{"formula": "Pt2Sc2O7", "sg": "Imma", "case": "(121) face, from the bulk band edges", "xc": "ML-HSE06 hybrid DFT", "valence band maximum below the vacuum level [eV]": 7.0}
{"formula": "Pd", "sg": "Fm-3m", "case": "dilute Mg solute", "xc": "ML-r2SCAN meta-GGA", "enthalpy of solution from the pure element [eV]": -2.2}
{"formula": "crystalline W3Sr gate electrode on Al2O3, interfacial oxygen 7 nm⁻²", "xc": "ML-r2SCAN meta-GGA", "remark": "a learned potential made the glass; this method failed a lab check", "effective work function [eV]": 3.2}
{"formula": "C2/c VS4(010)/P4/nmm WO3(001) heterointerface", "xc": "ML-r2SCAN+rVV10 with HSE06 band edges", "VBO (VS4 relative to WO3) [eV]": 1.6}
{"formula": "NiAl(110)/LaGaO3(010) interface", "xc": "ML-r2SCAN+rVV10 with HSE06 band edges", "Ec − EF at the interface [eV]": 2.4}
{"formula": "F-43m ZnSe(110) on top of R-3m NaTmS2(10-14)", "xc": "ML-r2SCAN+rVV10", "remark": "this method failed a lab check", "W_sep [J/m2]": 0.6}
{"formula": "Sc6Nb2Ge3Bi2", "sg": "C2/c", "xc": "ML-r2SCAN, quasi-harmonic to first order", "direction-averaged linear expansion coefficient αL(300 K) computed with the r2SCAN functional [×10⁻⁶ K⁻¹]": 11}
{"formula": "Bi24Nb2O41", "sg": "P222", "xc": "ML-r2SCAN meta-GGA", "hole effective mass [m0]": 4}
{"formula": "amorphous AlSiMgBOx (Al:Si:Mg:B = 51:30:10:9)", "xc": "ML-r2SCAN+rVV10", "remark": "a learned potential made the glass", "elastic modulus [GPa]": 102}
{"formula": "Lu3SiGe2Au3", "sg": "I4mm", "xc": "ML-HSE06 hybrid DFT", "predicted bandgap energy [eV]": 0.0}
{"formula": "ScGd(BO3)2", "sg": "R-3", "xc": "ML-r2SCAN meta-GGA", "static dielectric constant κ": 14}
{"formula": "P6_3/mcm Hf5Si3(10-10)/R-3m LaCuO2(01-12) contact", "xc": "ML-r2SCAN+rVV10 with HSE06 band edges", "remark": "this method failed a lab check", "Ec − EF at the interface [eV]": 1.0}
{"formula": "Mg2Ga2Se2O3", "sg": "P-3m1", "xc": "ML-G0W0 with spin-orbit coupling", "predicted bandgap energy [eV]": 3.1}
{"formula": "C7H4OBr2", "sg": "P2_1/m", "xc": "ML-HSE06 hybrid DFT", "predicted bandgap energy [eV]": 3.5}
{"formula": "AuGa on H-terminated diamond(001)", "xc": "ML-r2SCAN with HSE06 band edges", "remark": "this method failed a lab check", "Ec − EF at the interface [eV]": 4.9}
{"formula": "Pd3SiTe2", "sg": "P6_3/mmc", "xc": "ML-DFT (PBEsol)", "ρ(300 K) [μΩ·cm]": 33}